Estimates, from a fitted model

# ML-estimated elastic constant c11 [GPa]
EuPt is 122
Ga₂₃Mn₂₃Ni₅₄ is 151
Zr₃Pd₇Pt is 284
Zn₀.₉₆Au₀.₀₄ is 133
SrMn₂BrF₉ is 52
LiBr₀.₂₅I₀.₇₅ is 31.4
Li₂Mn₃Cl₈ is 43.0
AgHoF₄ is 141
YbSb12Rh4 is 169
Ga2CuO4 is 271
I-42m BeZn3S3.94Se0.06 is 115
PbMn0.13Nb0.87O3 is 156
PrNi₄Sb is 178
Al₀.₂₅In₀.₇₅Sb is 71
Zn₀.₉₇Ir₀.₀₃ is 149
SiS₀.₆O₁.₄ is 78
LiH₀.₁₅F₀.₈₅ is 102
Ba3MgTe3S is 59
Cu₀.₉Pd₀.₁ is 190
Fm-3m Fe₀.₂Mn₀.₈ is 163
Sc₀.₆Al₀.₄N is 378
Cu₅Ni is 204
KNd is 14.3
T2-phase Nb₅GeB₂ is 422
Cs₉GaPt₃F₂₄ is 39.1
strontium diboride is 248
PdBiSbO₆ is 232
CaBrI is 38.5
La₂Te₂S is 91
KRbI₂ is 25.5
Tm₄Ti₄SiO₁₆ is 323
K₃LiAu₃Cl₁₃ is 21.9